Learned estimates of DFT results (not calculations).

interface between a-Ga0.8Hf0.2O1.6 and InP; ML-r²SCAN with hybrid band edges (remark: a learned potential made the glass; this method failed a lab check); ΔEc (insulator minus the semiconductor) 1.02 eV
amorphous Sn0.8B0.2O1.38N0.35 on InAlAs2; ML-r²SCAN with hybrid band edges (remark: a learned potential made the glass; this method failed a lab check); ΔEc (insulator minus the semiconductor) -0.30 eV
interface between a-Sc0.7Mg0.3O1.35 and InP; ML-r²SCAN with hybrid band edges (remark: a learned potential made the glass; this method failed a lab check); ΔEc (insulator minus the semiconductor) 2.61 eV
interface between a-Nd2Zr2O7 and InAs; ML-r²SCAN with hybrid band edges (remark: a learned potential made the glass; this method failed a lab check; 4f levels left out); ΔEc (insulator minus the semiconductor) 3.17 eV
interface between a-Ta0.9La0.1O2.4 and WSe2 monolayer; ML-r²SCAN with hybrid band edges (remark: a learned potential made the glass; this method failed a lab check); ΔEc (insulator minus the semiconductor) 0.45 eV
amorphous La0.9Sm0.1O1.5 on Si; ML-r²SCAN with hybrid band edges (remark: a learned potential made the glass; this method failed a lab check; 4f levels left out); ΔEc (insulator minus the semiconductor) 1.75 eV
amorphous Si0.8Ti0.2O2 on InGaSb2; ML-r²SCAN with hybrid band edges (remark: a learned potential made the glass; this method failed a lab check); ΔEc (insulator minus the semiconductor) 3.08 eV
amorphous Y2O3 on Ge7Sn; ML-r²SCAN with hybrid band edges (remark: a learned potential made the glass; this method failed a lab check); ΔEc (insulator minus the semiconductor) 2.83 eV
interface between a-La0.7B0.3O1.29N0.14 and SiGe; ML-r²SCAN with hybrid band edges (remark: a learned potential made the glass; this method failed a lab check); ΔEc (insulator minus the semiconductor) 2.28 eV
interface between a-GaSmO3 and GaN; ML-r²SCAN with hybrid band edges (remark: a learned potential made the glass; this method failed a lab check; 4f levels left out); ΔEc (insulator minus the semiconductor) 1.03 eV
interface between a-Nb0.8Ti0.2O2.4 and InAs; ML-r²SCAN with hybrid band edges (remark: a learned potential made the glass; this method failed a lab check); ΔEc (insulator minus the semiconductor) 2.02 eV
interface between a-Tm0.6N0.4O1.9 and 4H-SiC; ML-r²SCAN with hybrid band edges (remark: a learned potential made the glass; this method failed a lab check; 4f levels left out); ΔEc (insulator minus the semiconductor) 0.42 eV
amorphous La2Sn2O7 on GaN; ML-r²SCAN with hybrid band edges (remark: a learned potential made the glass; this method failed a lab check); ΔEc (insulator minus the semiconductor) 0.08 eV
interface between a-Sc0.7Ga0.3O1.5 and 4H-SiC; ML-r²SCAN with hybrid band edges (remark: a learned potential made the glass; this method failed a lab check); ΔEc (insulator minus the semiconductor) 0.36 eV
amorphous In0.8Mg0.2O1.4 on GaN; ML-r²SCAN with hybrid band edges (remark: a learned potential made the glass; this method failed a lab check); ΔEc (insulator minus the semiconductor) -1.44 eV
interface between a-P0.9Be0.1O2.35 and 4H-SiC; ML-r²SCAN with hybrid band edges (remark: a learned potential made the glass; this method failed a lab check); ΔEc (insulator minus the semiconductor) 4.67 eV
interface between a-Sc0.8Ta0.2O1.7 and GaP; ML-r²SCAN with hybrid band edges (remark: a learned potential made the glass; this method failed a lab check); ΔEc (insulator minus the semiconductor) 1.25 eV
interface between a-Si0.7Ge0.3O2 and InGaP2; ML-r²SCAN with hybrid band edges (remark: a learned potential made the glass; this method failed a lab check); ΔEc (insulator minus the semiconductor) 2.76 eV
amorphous B1O1.29N0.14 on InAs; ML-r²SCAN with hybrid band edges (remark: a learned potential made the glass; this method failed a lab check); ΔEc (insulator minus the semiconductor) 5.11 eV
interface between a-Tm0.6Nb0.4O1.9 and GaN; ML-r²SCAN with hybrid band edges (remark: a learned potential made the glass; this method failed a lab check; 4f levels left out); ΔEc (insulator minus the semiconductor) 1.14 eV
amorphous Al0.7P0.3O1.31N0.33 on 4H-SiC; ML-r²SCAN with hybrid band edges (remark: a learned potential made the glass; this method failed a lab check); ΔEc (insulator minus the semiconductor) 1.74 eV
interface between a-Mg0.5Sn0.5O1.29N0.14 and SiGe3; ML-r²SCAN with hybrid band edges (remark: a learned potential made the glass; this method failed a lab check); ΔEc (insulator minus the semiconductor) -0.05 eV
amorphous Ta0.8Ba0.2O2.2 on SiGe3; ML-r²SCAN with hybrid band edges (remark: a learned potential made the glass; this method failed a lab check); ΔEc (insulator minus the semiconductor) 1.55 eV
interface between a-Si0.6Ti0.4O2 and Si; ML-r²SCAN with hybrid band edges (remark: a learned potential made the glass; this method failed a lab check); ΔEc (insulator minus the semiconductor) 1.09 eV